Calculated results with some random noise added

compound; space group; system; method; remark; result
HfZrO4; Pc; C_int with charge +4, ordered ferroelectric; approximate r2SCAN; -; migration barrier (along [1 0 0]) 1.22 eV
tetragonal SrTiO3; -; Ar atom at an interstitial site in the 0 charge state; approximate r2SCAN; -; migration enthalpy (within the (1 -1 0) plane) 1.08 eV
α-Al2O3; -; Hf interstitial in charge state +2; approximate r2SCAN; -; migration barrier (along [0 0 1]) 2.47 eV
Al; Fm-3m; Pd_Al + V_Al complex, fcc; approximate r2SCAN; -; migration enthalpy (in all three dimensions) 0.93 eV
rock-salt titanium monocarbide; -; Ti-vacancy-assisted migration of Ti-site vanadium; approximate DFT (r2SCAN); "The search reached its limit of time before it had tried every likely hop, so a lower path is likelier than usual; The C atoms round a vacancy of Ti can bond to each other in many ways, of which a search meets only some"; Em (3D) 5.36 eV
W; Im-3m; migration of interstitial H, bcc; approximate r2SCAN; -; activation energy for migration (in all three dimensions) 0.54 eV
diamond; -; Mo on interstitial sites in the 0 charge state; approximate r2SCAN; At the highest saddle the closed shell isn't the lowest electronic state; migration energy (in all three dimensions) 4.51 eV
HfSiO4; -; As interstitial in charge state +3, zircon-type; approximate r2SCAN; -; migration barrier (in all three dimensions) 1.22 eV